- TmAu(100) [Pm-3m] on top of TiO2(100) [P42/mnm]: ML-r2SCAN+rVV10 with HSE06 band edges (remark: this method failed a lab check; 4f levels left out) n-type barrier height 0.43 eV
- orthorhombic Hf-Co-Pt compound Hf6CoPt2 (No. 38): ML-r²SCAN Drude plasma energy ħΩ_p 2.58 eV
- triclinic Cu3W2O8(OH)2 (No. 2), at 300 K: ML-r²SCAN phonon thermal conductivity of the isotopically pure crystal 2.78 W/m-K
- tetragonal Ca2ZnO2Br2 (No. 139): ML-r2SCAN+rVV10 mh* 0.73 m_e
- trigonal Ba12AgBiPAu (No. 156): ML-r²SCAN bulk elastic modulus 11.9 GPa
- rhombohedral Ba2BC3S5N3 (No. 146): ML-HSE optical dielectric constant 3.35
- Ba2Pd5Au2CoSi8 (C2): ML-r²SCAN estimated bandgap 0.00 eV
- Te13.7Zr13.7Ti6O66.7 glass: ML-r2SCAN with HSE06's shift (remark: a learned potential made the glass; this method failed a lab check) estimated optical gap E_opt from Tauc extrapolation 3.85 eV